Estimates, from a fitted model

Columns: ML-estimated polycrystalline Young's modulus [gigapascals]; ML-estimated bulk modulus K [GPa]
ZrCo3, 150 165
SrAl0.87Ga0.13Ge, 81 49.8
Nd2SiO7C, 134 116
CdTiSb2Ni2, 121 99
ZrCl0.98Br0.02O0.43, 81 55
Nd2Ge2O7, 148 133
Co2Pt, 234 221
Si0.16Ti3C2Ge0.84, 318 184
Fe3BN, 292 224
Ag2Se0.9Te0.1, 34.2 62
Zr4HfCN4, 404 240
Al8Ag4Yb, 126 95
Nb7Ir6, 302 281
Fe3C2, 252 210
LaAs0.96P0.04O3, 108 101
Ba(HS)2, 26.3 21.1
Ni3Ce2Ge5, 142 108
Ta1.8S6.2O0.02, 57 37.0
Pr3Ni2B2C3, 151 133
V2Se2O11, 80 39.0
Ba2CaHgO4, 88 78
V0.2Pt0.8, 280 251
Fe0.12Ni0.88, 223 187
Ni0.83Al0.17, 210 177
Pt5Zr3, 184 196
Mn0.703Fe0.247Ti0.0005Cu0.0495, 190 119
Ti2GaC0.37P0.63, 235 148
Ba0.87K0.13Mn2As2, 64 42.4
VYb3O7, 173 145
ZnFe3Sc2, 141 115
Cs2H2Mn2O7, 26.2 22.5
C4Ca3H9O10, 45.2 36.0